Approximate values from a learned model for possibly hypothetical materials:

When La2LuMg3 [P-421c] is calculated with ML-DFT-r2SCAN, the reflectance (550 nm) is 61 %.